Machine-learning estimates, not calculations

Calculations on α-Al(111)/hexagonal magnesium(10-11) with estimated r²SCAN+rVV10 yield a separation work of 1.51 J/m2.

With estimated r²SCAN+rVV10, we obtain for hexagonal dysprosium(10-10)/NaCl-type terbium arsenide (100) a separation work of 1.8 J/m2.

With estimated r²SCAN+rVV10, we obtain for CaF2-type nickel disilicide (110)/tetragonal TiGa3(112) a separation work of 2.2 J/m2.

With estimated r²SCAN+rVV10, we obtain for cubic LaZn(110)/monoclinic Cu2SiS3(010) (remark: this method failed a lab check: work of separation) a separation work of 2 J/m2.

With estimated r²SCAN+rVV10, we obtain for tetragonal Nb5Ge3(110)/cubic TbHg(110) a separation work of 2.87 J/m2.

Calculations on the interface between iron(110) and potassium tantalate (110) with estimated r²SCAN+rVV10 (remark: this method failed a lab check: a work of adhesion's change between two substrates) yield an ideal work of separation (W_sep) of 1.24 J/m2.

With estimated r²SCAN+rVV10, we obtain for the interface between tin(100) and rutile-type germanium dioxide (101) (remark: this method failed a lab check: a work of adhesion's change between two substrates) an ideal work of separation (W_sep) of 0.95 J/m2.

Calculations on P63/mmc Be(0001) on Pm-3m VIr3(111) with estimated r²SCAN+rVV10 yield a separation work of 4.74 J/m2.